| crystal | symmetry | theory | result |
|---|---|---|---|
| tetragonal Ag3Se4Sn | P-4, no. 81 | ML-r²SCAN | phonon-limited resistivity at 300 K 113 μΩ cm |
| tetragonal La2Ni4Re3Zn | P-4m2, no. 115 | ML-r²SCAN | estimated band gap 0.00 eV |
| cubic BeClCsF4Ni | F-43m, no. 216 | ML-HSE06 | estimated band gap 5.47 eV |
| orthorhombic PTl | Ima2, no. 46 | ML-GW (G0W0@HSE06) | estimated band gap 0.47 eV |